Formula & Functional & Remark & Result \\
\hline
Y$_{0.76}$Si$_{0.18}$Ti$_{0.06}$O$_{x}$ glass & ML-r²SCAN & a learned potential made the glass & formation energy -3.5 eV/atom \\
β-Al0.25In0.25Ga1.5O3/β-Al0.5In0.5GaO3 on β-Al0.75Ga1.25O3(010) & an ML model of a dielectric-dependent hybrid+SOC & this method failed a lab check & hole barrier from the first layer into the second -0.2 eV \\